Neural-network predictions for real and hypothetical materials (not calculations):

| compound | space group | system | method | surface energy σ [J m-2] |
|---|---|---|---|---|
| monoclinic Cu2GeSe2S | #9 | (13-3) face | ML-r2SCAN+rVV10 | 0.53 |